Estimated by a model fitted to DFT

compound; functional; remark; work of separation [J/m²]
Fm-3m Pd(110) on Pm-3m TiTc(111); surrogate r2SCAN+rVV10; -; 5.4
F-43m CdSe(110) with a P63/mmc Ru(10-10) overlayer; surrogate r2SCAN+rVV10; this method failed a lab check: work of separation; 2
I-4 ZnGa2Se4(100) with a Cmcm YGe3(010) overlayer; surrogate r2SCAN+rVV10; this method failed a lab check: work of separation; 1.6
Y(0001) on TiSi(210) (FeB structure); surrogate r2SCAN+rVV10; this method has passed no lab check, and failed one on pairs that react; 2.6
Pbcn Rh2S3(100) on Fm-3m NiO(100); surrogate r2SCAN+rVV10; -; 1
Pm-3m LaCd(111) with a P63/mmc C(0001) overlayer; surrogate r2SCAN+rVV10; -; 0.8
Pm-3m CoGa(111) on P63/mmc Ho(0001); surrogate r2SCAN+rVV10; -; 4.1
Pm-3m PbTiO3(100) with an Amm2 KNbO3(100) overlayer; surrogate r2SCAN+rVV10; -; 1.1
Fm-3m TiC(100) with a Fm-3m Al(110) overlayer; surrogate r2SCAN+rVV10; -; 2.2
Fm-3m Pd(111) on Pm-3m NiAl(110); surrogate r2SCAN+rVV10; -; 4.1
I-42m Zr3GeO8(101) with a Cmcm HfGe2(001) overlayer; surrogate r2SCAN+rVV10; this method failed a lab check: work of separation; 1.5
Pnma Cr3C2(101) with a F-43m NiMnSb(100) overlayer; surrogate r2SCAN+rVV10; -; 3.6
Fm-3m SrF2(110) with a Cmce CoGe2(110) overlayer; surrogate r2SCAN+rVV10; this method failed a lab check: work of separation; 0.5
Fm-3m BaF2(111) with a P-3m1 AgScSe2(10-10) overlayer; surrogate r2SCAN+rVV10; -; 0.8
Fm-3m NdTe(100) with a P-3m1 PtSe2(0001) overlayer; surrogate r2SCAN+rVV10; -; 0.9
P42/mnm MgF2(100) with a Fm-3m YSe(100) overlayer; surrogate r2SCAN+rVV10; this method failed a lab check: work of separation; 0.4
Pca21 HfO2(110) with a Cmcm SrSn(010) overlayer; surrogate r2SCAN+rVV10; this method failed a lab check: work of separation; 1.5
P4/mmm TiAl(001) on P63/mmc Cd(10-10); surrogate r2SCAN+rVV10; -; 3.1
Pnma PtGe(011) with an Im-3m Na(110) overlayer; surrogate r2SCAN+rVV10; -; 1.5
Rh(001) on Ga2O3(0001) (corundum structure); surrogate r2SCAN+rVV10; this method failed a lab check: a work of adhesion's change between two substrates; 1.5
P4/mmm TaRu(101) with a R-3m Bi(0001) overlayer; surrogate r2SCAN+rVV10; -; 1.7
Fe(110) on Mo-ended SrMoO3(001) (cubic perovskite structure); surrogate r2SCAN+rVV10; this method has passed no lab check, and failed one on pairs that react; 2.8
P-3m1 Ni2In3(10-10) with a P63/mmc Mg(10-10) overlayer; surrogate r2SCAN+rVV10; -; 2.1
P63/mmc MoS2(0001) with a Fm-3m Pt(100) overlayer; surrogate r2SCAN+rVV10; this method failed a lab check: work of separation; 1.7